Calculated results with some random noise added

1. fluorite-type calcium fluoride (space group Fm-3m, no. 225), interstitial vanadium diffusion, doubly positive, unpaired electrons: 3: approximate r²SCAN (remark: r2SCAN's barrier changed by -0.35 eV from the smaller supercell to the larger, so it may not be converged in the cell's size) migration energy (Em) for three-dimensional transport 2.24 eV
2. HfO2 (space group Pca21), Ti on Hf's site next to interstitial O: approximate HSE (2−/3−) thermodynamic transition level above the valence band edge 4.15 eV
3. wurtzite gallium nitride, pair made of Al incorporated on the Ga sublattice and O incorporated on the N sublattice (Al_Ga–O_N): approximate HSE complex binding energy (positive means attraction) for Fermi energy at mid-gap 0.12 eV
4. zinc-blende GaAs (space group F-43m), B on Ga's site next to Zn on Ga's site: approximate HSE complex binding energy (positive means attraction) for Fermi energy at the valence band edge -0.28 eV
5. w-aluminum nitride, pair made of Mg incorporated on the Al sublattice and an Al vacancy (Mg_Al–V_Al): approximate HSE (remark: Mg_Al–v_Al(-4) may not be converged; Mg_Al–v_Al can rearrange into a lower defect; v_Al can rearrange into a lower defect) complex binding energy (positive means attraction) for Mg_Al⁻ + V_Al³⁻ -> (Mg_Al–V_Al)⁴⁻ -1.31 eV
6. 4H-silicon carbide, pair made of a C-on-Si antisite and O in an interstitial position (C_Si–O_i): approximate HSE (remark: C_Si–O_i(+1) can rearrange into a lower defect; C_Si–O_i can rearrange into a lower defect) complex binding energy (positive means attraction) for C_Si⁰ + O_i⁺ -> (C_Si–O_i)⁺ 1.82 eV
7. β-Ga2O3 (space group C2/m), Be on Ga's site next to S on O's site: approximate HSE complex binding energy (positive means attraction) for Fermi energy at mid-gap 0.26 eV
8. α-quartz silica (space group P3_221, no. 154), Na_i migration, singly positive: approximate r²SCAN Em along [0 0 1] 0 eV
9. diamond cubic silicon, pair made of a S substitutional and Ni in an interstitial position (S_Si–Ni_i): approximate HSE (remark: S_Si–Ni_i(-1) has rearranged away from the named sites) (0/−) thermodynamic transition level above the valence band edge 1.08 eV
10. α-Al2O3 (space group R-3c), C on O's site next to C on O's site: approximate HSE (remark: a level of C_O–C_O may be missing) complex binding energy (positive means attraction) for C_O⁰ + C_O⁺ -> (C_O–C_O)⁺ 4.59 eV
11. zinc-blende aluminum arsenide (space group F-43m, no. 216), Hf–vacancy pair moving on the Al sublattice, doubly negative: approximate HSE migration energy (Em) for three-dimensional transport 1.63 eV
12. disilicon dinitride oxide (space group Cmc2_1, no. 36), pair made of F incorporated on the O sublattice and H in an interstitial position (F_O–H_i): approximate HSE (remark: the host may rearrange around F_O–H_i(0); the host may rearrange around F_O(0)) complex binding energy (positive means attraction) for neutral pair from neutral constituents 4.51 eV
13. IGZO (space group P2/m, no. 10), pair made of W incorporated on the In sublattice and an O self-interstitial (W_In–O_i), an ordered alloy: approximate HSE (remark: the host may rearrange around W_In–O_i(0)) complex binding energy (positive means attraction) for neutral pair from neutral constituents 2.24 eV
14. diamond-cubic germanium, pair made of an In substitutional and a Sb substitutional (In_Ge–Sb_Ge): approximate HSE complex binding energy (positive means attraction) for neutral pair from neutral constituents 0.8 eV
15. rock-salt magnesium oxide (space group Fm-3m, no. 225), Ca_i migration, doubly positive: approximate r²SCAN (remark: r2SCAN's barrier changed by -0.37 eV from the smaller supercell to the larger, so it may not be converged in the cell's size; In r2SCAN a form with the displaced host atom further from the guest, or the host further rearranged, lies up to 0.2 eV below the lowest compact form) migration energy (Em) for three-dimensional transport 1.77 eV
16. monoclinic ZrO2 (space group P21/c), Mg on Zr's site next to interstitial H: approximate HSE (remark: the host may rearrange around Mg_Zr–H_i(+1)) (+/−) thermodynamic transition level above the valence band edge 1.22 eV
17. HZO (space group Pc, no. 7), pair made of Al incorporated on the Zr sublattice and Mg incorporated on the Hf sublattice (Al_Zr–Mg_Hf), an ordered alloy: approximate HSE (remark: Al_Zr–Mg_Hf can rearrange into a lower defect) complex binding energy (positive means attraction) for Fermi energy at mid-gap 0.03 eV